Please note that all values here are machine-learned estimates of the indicated method's results, not actual calculations or measurements. Some random noise has been added.

Entry for As on Se's site next to interstitial Ru in 2H-WSe2 (P63/mmc): ML-predicted DFT-HSE06 pair binding energy (energy released on pairing) for neutral pair from neutral constituents = 1.8 eV.
When a vacancy with one Be and one Si on neighbouring lattice sites in diamond-cubic Ge (Fd-3m) is treated with ML-predicted DFT-HSE06, the vacancy-dopant cluster binding energy (amount by which the neutral cluster lies below all its isolated neutral parts) is 0.3 eV.
Note on Pt at an interstitial site sitting between the Ti2Cu3 film and the Si(100) surface (remark: an idealized interface): dopant segregation energy with ML-predicted DFT-r2SCAN is -3.2 eV.
The ML-predicted DFT-HSE06 functional places the binding energy (neutral pair from neutral constituents, energy released on pairing) for P on Si's site next to P on Si's site in zinc-blende SiGe (F-43m, an ordered alloy) at 0.6 eV.
What does ML-predicted r2SCAN+rVV10 give for the interfacial work of separation of Ni(001) on CaF2(111) (fluorite type) with 1.1e15 atoms/cm² of B between them (remark: this method failed a lab check: a work of adhesion's change between two substrates)? 0.56 J/m^2.
Here the best-site segregation energy for an extra Sc atom between lattice sites at the Zr5Ge3/Si(111) interface (remark: an idealized interface) is given by ML-predicted DFT-r2SCAN as -2.2 eV.
Turning to Mg on the Si sublattice sitting between the a-Nb0.9Ti0.1O2.45 film and the SiGe(100) surface (remark: an idealized interface; a learned potential made the glass), the ML-predicted DFT-r2SCAN interface segregation energy amounts to about -2.3 eV.
If ML-predicted DFT-HSE06 is used for a single Mn interstitial attached to a single SeV defect in Si (remark: all defects neutral), the resulting incremental interstitial binding energy is 3.1 eV.
Checked the ML-predicted DFT-HSE06 E_bind (neutral pair from neutral constituents, isolated defects minus complex) for Ca on Si's site next to interstitial Na in α-quartz SiO2 (P3221) and got 6.80 eV.
In ML-predicted DFT-r2SCAN, the best-site segregation energy (interface minus semiconductor interior) associated with interstitial S at the plane of contact between Sc5Si3 and Ge(100) (remark: an idealized interface) is -3.84 eV.
Our ML-predicted DFT-HSE06 estimate of the incremental binding energy (separate cluster and interstitial minus the combined complex, all neutral) for interstitial vanadium trapped by a complex of one vacancy and two Sb on adjoining lattice sites in Si-I is 2.4 eV.
With the ML-predicted DFT-HSE06 functional, the complex binding energy (neutral defects, positive = bound) for the Au–Nb complex (Au_i–Nb_i) in elemental silicon works out to 0.95 eV.
In the case of the (Feᵢ + P_Ge) complex in Ge, the pair binding energy (neutral pair from neutral constituents, energy released on pairing) from ML-predicted DFT-HSE06 is 0.9 eV.
Method: ML-predicted DFT-HSE06; property: pair binding energy (positive if bound) for neutral pair from neutral constituents; structure: a tin–tellurium defect pair (SnZn–TeSe) in ZnSe; value: about 0.58 eV.
Method: ML-predicted DFT-r2SCAN; property: work of separation after relaxation; structure: the TiN(001)-on-Ti-terminated Ti2AlC(0001) (211 MAX type) interface carrying O at a coverage of 0.32 ML (remark: not checked against measurements); value: about 1.0 J/m^2.
Property: segregation energy per dopant atom; system: a single Cr interstitial at the junction of Pt2Ge and Si(111) (remark: an idealized interface); ML-predicted DFT-r2SCAN value: -1.4 eV.
Evaluating the pairing energy (neutral pair from neutral constituents, isolated defects minus complex) for the (N_Ge–Ta_Ge) defect complex in zinc-blende Si0.5Ge0.5 (F-43m, ordered alloy) with ML-predicted DFT-HSE06 gives 1.2 eV.
